Predictions of a model fitted to DFT for real and hypothetical materials (not calculations).

Within ML-r²SCAN, TiPt5Ge (P4/mmm, tetragonal) (remark: probably metallic, and in good metals electrons carry most of the heat) is found to have a minimum lattice thermal conductivity of 0.827 W/(m K). Within ML-r2SCAN+rVV10, Se10H28Br2N2O2S2 (P-1) is found to have an elastic constant (C66) of 5.3 GPa.